Compound & Space group & System & Theory & Remark & Result \\
\hline
interface between Li (110) and orthorhombic perovskite-type SrHfO₃ (001) & - & - & ML-r2SCAN+rVV10 & this method failed a lab check & work of separation 1.3 J/m² \\
interface of PbTiO₃ with SrGeO₃ (substrate: KNbO₃(001)) & - & - & an ML model of a dielectric-dependent hybrid + spin-orbit coupling & this method failed a lab check & hole barrier from the first layer into the second 1.0 eV \\
interface between K (110) and berlinite-type AlPO₄ (101̄2) & - & - & ML-r2SCAN+rVV10 with HSE06 band edges & - & electron barrier 1.4 eV \\
Nb5V3 & Pnnm & - & ML-DFT-r2SCAN & - & estimated band gap 0.0 eV \\
a-Hf₁₅.₆Al₉.₆Zr₇.₁Sc₃.₂O₆₄.₅ & - & - & ML-r2SCAN+rVV10 & a learned potential made the glass & formation energy -3.6 eV/atom \\
cesium scandium sulfide CsSc₅S₈ & C2/m, #12 & - & ML-r2SCAN+rVV10 & without LO-TO splitting & highest zone-center phonon 382 cm⁻¹ \\
a-Hf₁₆.₆Al₁₂.₄Si₆.₄O₆₄.₆ & - & - & ML-r2SCAN+rVV10 & a learned potential made the glass & formation energy -3.4 eV/atom \\
amorphous tin-nitrogen (59 at.% Sn and 41 at.% N, ρ = 2.482 g/cm³) & - & - & ML-DFT-r2SCAN & a learned potential made the glass & static dielectric constant 22 \\
cubic La₂O₃ (110)/orthorhombic Ru₂Si (010) interface & - & - & ML-r2SCAN+rVV10 & this method failed a lab check & work of separation 1.6 J/m² \\
Zr-Ir-Mg compound ZrIrMg & P6̄2m, #189 & (112̄1) surface plane & an ML model of the study of adsorption in HSE06+D4 (starting from r2SCAN's structures) & - & adsorption energy of Cl by HSE06+D4 -2.6 eV \\
CaInGaF6 & P312 & - & ML-DFT-r2SCAN & - & electron effective mass 0.8 electron masses \\
lanthanum gallium tungsten oxide LaGaWO₆ & P312, #149 & - & ML-DFT-r2SCAN & - & electron effective mass 1.1 electron masses \\
Rb₄Ca₅U₂In₂O₁₆ & P2/c, #13 & - & ML-DFT-r2SCAN & - & formation energy -2.8 eV per atom \\
lutetium molybdenum oxide LuMoO₄ & I4₁/amd, #141 & - & ML-DFT-HSE06 & - & estimated band gap 1.4 eV \\
Ge₅H₄O₃Br₂Rh₂ & P1̄, #2 & - & ML-DFT-HSE06 & - & estimated band gap 1.8 eV \\
a-Zr₁₆.₁Y₉.₄Nb₈.₁O₆₆.₄ & - & - & ML-r2SCAN+rVV10 & a learned potential made the glass & formation energy -3.5 eV/atom \\
Ru-doped Ir at 600 K & - & - & ML-DFT-r2SCAN & - & free energy of segregation to grain boundaries -0.1 eV \\
Ti2Ga3 & Fmmm & - & ML-DFT-PBEsol & - & formation energy -0.5 eV per atom \\
Mg4Ta9MnV12Zn2Sn4 & P4/mmm & - & ML-DFT-r2SCAN & - & plasma frequency 2.4 eV \\
Sr0.5Pb0.5Zr0.5Sn0.5O3/Ba0.5Pb0.5Zr0.75Ti0.25O3 on SrZr0.25Sn0.75O3(001) & - & - & an ML model of a dielectric-dependent hybrid + spin-orbit coupling & this method failed a lab check & electron barrier from the first layer into the second -0.9 eV \\
magnesium gold fluoride MgAuF₅ & P1̄, #2 & - & ML-DFT-r2SCAN & - & mean lattice thermal conductivity with one isotope of each element at 300 K by the Boltzmann equation in r2SCAN 4 W/(m K) \\
Rb₄LaGdH₂Au₂Br₁₈ & P1̄, #2 & - & ML-r2SCAN+rVV10 & - & hole mass 4 m_e \\
TiAl₆Cr₂As₂O₁₈ & R3̄m, #166 & - & ML-r2SCAN+U & - & electron effective mass 6 electron masses \\
Cu₁₀Ag₁₁Ge₃F₄₂ & P3̄m1, #164 & - & ML-DFT-r2SCAN & - & estimated band gap 0.0 eV \\